Estimates from a network trained on simulations for real and hypothetical materials (not first-principles results):

amorphous Si0.76Ta0.18Y0.06O2.06 was studied in ML-r²SCAN (remark: a learned potential made the glass), where its estimated gap with tail states equals 4.16 eV.

Within ML-r²SCAN, amorphous Y44As34La22 oxide (remark: a learned potential made the glass) is found to have an estimated gap with tail states of 3.90 eV.

amorphous S0.62Si0.24Ge0.14 was studied in ML-HSE (remark: a learned potential made the glass), where its estimated gap without tail states equals 3.18 eV.

amorphous As0.55Te0.45 was studied in ML-HSE (remark: a learned potential made the glass), where its estimated gap without tail states equals 1.36 eV.

amorphous silicon scandium oxynitride (Sc/(Si+Sc) = 0.22, N/(N+O) = 0.28) was studied in ML-r²SCAN (remark: a learned potential made the glass), where its estimated gap with tail states equals 3.26 eV.

Within ML-HSE, amorphous Si0.46Al0.38Sr0.16O1.65 (remark: a learned potential made the glass) is found to have an estimated gap with tail states of 5.50 eV.

amorphous Te0.79As0.21 was studied in ML-HSE (remark: a learned potential made the glass), where its estimated gap without tail states equals 1.19 eV.

amorphous Se0.47Ge0.34As0.19 was studied in ML-r2SCAN+D3 (remark: a learned potential made the glass), where its estimated gap without tail states equals 1.45 eV.

amorphous Sc59Ga41 oxide was studied in ML-r²SCAN (remark: a learned potential made the glass), where its estimated gap with tail states equals 3.75 eV.

amorphous S48Mg33Al13La6 oxide was studied in ML-HSE (remark: a learned potential made the glass), where its estimated gap with tail states equals 5.61 eV.

Within ML-r²SCAN, amorphous Y50Si25Al25 oxide (remark: a learned potential made the glass) is found to have an estimated gap with tail states of 4.46 eV.

Within ML-HSE, amorphous Se0.43Ga0.31As0.26 (remark: a learned potential made the glass) is found to have an estimated gap without tail states of 2.25 eV.